amorphous 48.2Al<sub>2</sub>O<sub>3</sub>-33.6La<sub>2</sub>O<sub>3</sub>-18.2TiO<sub>2</sub> (mol%) by an ML model of a learned potential => density 4.48 g/cc